Q: What does ML-r2SCAN with HSE06 band edges give for Er(Pt) in Sm3YPt4O14 (R-3m) (remark: further charges may be stable; 4f levels left out)?
A: The transition level above valence band (+1/0) is 0.17 eV.